Neural-network predictions for materials that may not exist (not first-principles results):

Formula	Method	Remark	Work of separation [J/m2]
double-layer TaF4	ML-r²SCAN+rVV10	this method failed a lab check	0.444